Estimates from a network trained on simulations for real and hypothetical materials

Crystal; Symmetry; Method; Remark; Result
Li2BaGa3; Cmcm, #63; ML-DFT (r2SCAN); -; room-temperature resistivity 53 μΩ-cm
Hf38As18In44 glass; -; ML-DFT (r2SCAN); a learned potential made the glass; dielectric constant κ (static) 21